| Formula | Symmetry | Functional | Incompressibility [GPa] |
|---|---|---|---|
| CdInGaSe4 | I-4 | ML-DFT (r2SCAN) | 33 |
| NaNi2CoO4 | Cmmm | ML-r²SCAN+U | 186 |
| RuSn2 | Cmmm | ML-DFT (r2SCAN) | 121 |
| Ba3Li3Cu8Ni4P12 | P2/m | ML-DFT (r2SCAN) | 89 |
| CaMgIrAu | R3m | ML-DFT (r2SCAN) | 78 |
| InWO4 | Cmmm | ML-DFT (r2SCAN) | 221 |
| SrAl13Zn2Ga5Ir | P-6m2 | ML-DFT (r2SCAN) | 82 |
| CaMgScAlC2S | R-3m | ML-r²SCAN+rVV10 | 116 |
| Y3ThCo6 | Imm2 | ML-DFT (r2SCAN) | 91 |
| Hf3Ti6GeBiPd12 | I4/m | ML-DFT (r2SCAN) | 156 |
| Ba6Ni2CrTaMo2O18 | Immm | ML-r²SCAN+U | 149 |
| Pd6AlSb | P4/mmm | ML-DFT (r2SCAN) | 173 |
| La2Y2O5(O2) | P-3m1 | ML-DFT (r2SCAN) | 141 |
| Tb7HfTe12 | Pnnm | ML-r²SCAN+rVV10 | 55 |
| RbHP2O6 | C2/c | ML-DFT (r2SCAN) | 25 |
| CsCu2O3 | Cmcm | ML-r²SCAN+rVV10 | 42 |